Neural-network predictions for possibly hypothetical materials (not simulated directly):

With ML-DFT (r2SCAN), we obtain for LaNi4Au8 [I4/mmm] an unscreened plasma frequency of 3.59 eV.
With ML-r²SCAN+rVV10 with HSE06 band edges, we obtain for TaNi2 (001) on a MgAs4 (100) substrate (remark: this method failed a lab check) an n-SBH of 0.93 eV.
Calculations on YPtSbO6 [P312, No. 149] with ML-DFT (r2SCAN) yield a hole mass of 3.3 m_0.
Calculations on NdInO3 [P6_3cm, No. 185] with ML-r²SCAN, quasi-harmonic to first order yield a r²SCAN orientation-averaged coefficient of linear thermal expansion at 300 K of 6.9 10⁻⁶/K.
Calculations on an YIn3/InAs (100) stack with ML-DFT (r2SCAN) yield a specific interfacial energy of 0.13 J/m2.
Calculations on Cs2MgMnH6 [P-3m1] with ML-DFT (r2SCAN) yield a hole mass of 16.6 m_0.
Calculations on an ErH2/InGaAs2 (001) stack with ML-r²SCAN with HSE06 band edges (remark: this method failed a lab check; 4f levels left out) yield an n-SBH of -0.35 eV.
With ML-r²SCAN+rVV10, we obtain for Se/Sr site exchange in SrY2Se4 [C2/m, No. 12] (charge: 0) a formation energy of a close antisite pair of 5.52 eV.
With ML-hybrid DFT (HSE06), we obtain for a Sr substitutional on Ag (SrAg) in AgMg2InS4 [I-42m, No. 121] (remark: further charges may be stable) a donor level (0/+) above Ev of 2.76 eV.
Calculations on a vacant P site (VP) in Ba3Bi2P4 [C2/c, No. 15] with ML-hybrid DFT (HSE06) (remark: further charges may be stable) yield an acceptor level (-/0) above Ev of 0.89 eV.
Calculations on Zr15N12O2 [P2_1/c, No. 14] with ML-DFT (r2SCAN) yield an unscreened plasma frequency of 3.46 eV.
Calculations on a CaAg (010)/AlF3 (01-12) stack, fit 2 with ML-r²SCAN+rVV10 (remark: this method failed a lab check) yield a work of separation of 0.79 J/m2.
With ML-DFT (r2SCAN), we obtain for a NaWSbO6(110) slab [Pbcn, No. 60] (from the bulk band edges) an IP of 8.07 eV.
Calculations on PdZn [F-43m, No. 216] with ML-hybrid DFT (HSE06) yield a predicted E_gap of 0.00 eV.
Calculations on Zr (0001) on Sn-terminated CaSnO3 (010) with ML-r²SCAN+rVV10 with HSE06 band edges yield an n-SBH of 0.49 eV.
With ML-r²SCAN+rVV10, we obtain for Te0.44Ge0.4S0.16 glass (remark: a learned potential made the glass) a ρ of 4.91 g cm⁻³.
With ML-hybrid DFT (HSE06), we obtain for La3Ag2Ga [P-3m1, No. 164] a predicted E_gap of 0.00 eV.
Calculations on a Ni3Rh2S2(0001) slab [R-3m, No. 166] with ML-DFT (r2SCAN) yield a WF of 5.15 eV.
With ML-r²SCAN+rVV10 with HSE06 band edges, we obtain for the RuAl (110)/1L BiOI contact (remark: this method failed a lab check) an n-SBH of -0.47 eV.
With ML-r²SCAN+rVV10, we obtain for P63mc ZnO(10-10) on R-3m HgIn(01-12) (remark: this method failed a lab check) a work of separation of 1.11 J/m2.
With ML-r²SCAN and r²SCAN+rVV10, we obtain for LaZr2In2Br2Cl6F [Pc, No. 7] an electronic dielectric constant of 4.97.
With ML-DFT (r2SCAN), we obtain for the a-SiO2/a-HfO2 interface with SrO_x interlayer (Sr dose 3.6×10¹⁴ cm⁻²) (remark: a learned potential made the glass; this method failed a lab check; the HfO2 is largely crystalline) a threshold voltage shift ΔVth of -1.148 V.
Calculations on AuScSnTe3 [P2_1/m, No. 11] with ML-DFT (r2SCAN) yield a r2SCAN high-frequency relative permittivity of 17.4.
Calculations on Mg2NiGe3N2O14 [P21] with ML-DFT (r2SCAN) yield a bulk modulus K of 85 GPa.
Calculations on a ZnSeTe (75% Te)/In0.6875Ga0.3125As0.125P0.875 heterostructure grown on GaAs(001) with ML-HSE06+SOC (remark: this method failed a lab check) yield a valence band lineup (ZnSe0.25Te0.75 measured from In0.6875Ga0.3125As0.125P0.875) of 0.45 eV.
Calculations on zirconium lanthanum oxynitride glass (Zr0.56La0.44O0.746N0.689) with ML-r²SCAN+rVV10 (remark: a learned potential made the glass) yield a ρ of 5.80 g cm⁻³.
With ML-DFT-PBEsol, we obtain for Ra3Ta4O12 [Im-3m] a bulk modulus K of 204 GPa.
Calculations on a KNbO3/Na0.5Ag0.5TaO3 heterostructure grown on SrHfO3(001) with an ML model of a dielectric-dependent hybrid+SOC (remark: this method failed a lab check) yield a conduction band lineup (Na0.5Ag0.5TaO3 measured from KNbO3) of 0.84 eV.
With ML-r²SCAN+rVV10, we obtain for Cs2La2Ga2Te3S4 [P3m1, No. 156] (temp. 300 K) an isotopically pure κph of 1.46 W m-1 K-1.
Calculations on Rb3ScP2S8 [P2_1/c, No. 14] with ML-r²SCAN+rVV10 yield a hole mass of 2.49 m_0.
With ML-hybrid DFT (HSE06), we obtain for Cu3TeS [P-3, No. 147] a predicted E_gap of 0.00 eV.
Calculations on Lu3Ti deposited on amorphous ZrO2, with 7 O/nm² at the interface with ML-DFT (r2SCAN) (remark: a learned potential made the glass) yield an unrelaxed work of adhesion of 4.31 J/m2.